ML-r2SCAN gives Ni3K6Sb2P4 [#63] a shear modulus of 13.6 GPa.

ML-r2SCAN+rVV10 gives single-layer phosphorene on a cobalt disilicide (111) electrode a unrelaxed work of separation of 1.28 J/m².

ML-r2SCAN predicts that Ga4Y2Ca2Ge3 [#71] has an energy of formation of -0.69 eV/atom.

ML-r2SCAN gives a-SiO2/(Ta,W)Ox/a-HfO2 (Ta:W = 75:25 in the interlayer) (remark: a learned potential made the glass; this method failed a lab check; the HfO2 is largely crystalline) a threshold shift of -0.226 V.

ML-r2SCANh predicts that CaSr2RaGe4O12 [#12] has an electronic permittivity of 2.98.

ML-r2SCAN gives Hf12Zr10Si2Ni7 [#189] a plasma frequency of 2.29 eV.

ML-r2SCAN predicts that Au2In5Ti2Ta2 [#10] has a bulk modulus of 111 GPa.

ML-HSE06+D3 gives neutral V_Se in ZrSe3 (zirconium triselenide) [#11] (Se-rich regime) a defect formation energy of 0.65 eV.

ML-r2SCAN+rVV10 gives amorphous Hf0.69La0.18Ca0.13O1.78 (remark: a learned potential made the glass) a density of 8.05 g/cm³.

an ML model of the study of adsorption in HSE06+D4 (starting from r2SCAN's structures) gives the (0001) face of Au2SrScSi2 [#187] an adsorption energy of N by HSE06+D4 of -0.57 eV.

ML-HSE06 + spin-orbit coupling predicts that the In0.25Al0.375Ga0.375Sb/aluminum arsenide heterojunction, pseudomorphic on GaAs(001) (remark: this method failed a lab check) has a hole barrier from the first layer into the second of 1.68 eV.

ML-HSE06, on the structure from r2SCAN gives SiBiCr2O6 [#31] an electronic permittivity in HSE06 of 4.91.

ML-r2SCAN+U gives Ba3Sr9Mn4Sn4Ir4O34 [P63/mmc] a hole mass of 6.7 m_e.

ML-HSE06 + spin-orbit coupling gives the In0.6875Ga0.3125As0.4375P0.5625/indium phosphide heterojunction, pseudomorphic on GaSb(110) (remark: this method failed a lab check) an electron barrier from the first layer into the second of 0.21 eV.

ML-r2SCAN gives Sr2Zn24FeIr5 [P42/nnm] a bulk modulus of 102 GPa.

ML-HSE06 predicts that Ta2TiNb2GeO14 [Cc] has an electronic permittivity of 4.76.

ML-r2SCAN+rVV10 predicts that amorphous Ge0.46Te0.38Fe0.16 (remark: a learned potential made the glass) has a density of 5.61 g/cm³.

ML-r2SCAN+U gives Mn2Cu2Te3O12 [#19] an energy of formation of -1.29 eV/atom.

ML-r2SCAN predicts that Cs2CdSnO4 [Pmn21] (remark: without LO-TO splitting) has a top optical phonon of 670 cm-1.

ML-r2SCAN+rVV10 predicts that the (120) face of AlSnPtPd3 [#31] has a surface energy of 1.68 J/m2.

ML-HSE06 + spin-orbit coupling predicts that In0.5625Ga0.4375As/Zn0.3125Cd0.6875Se on GaSb(001) (remark: this method failed a lab check) has an electron barrier from the first layer into the second of 0.37 eV.

ML-r2SCAN predicts that hafnium oxide with a LuPt metal gate, interfacial oxygen 4.5 nm⁻² (remark: a learned potential made the glass) has a unrelaxed work of separation of 3.98 J/m².

ML-r2SCAN with HSE06 band edges gives a nitinol/zinc selenide (001) stack (remark: this method failed a lab check) an electron barrier of 0.96 eV.

ML-r2SCAN gives Ba2C3S8 [#12] a hole mass of 1.96 m_e.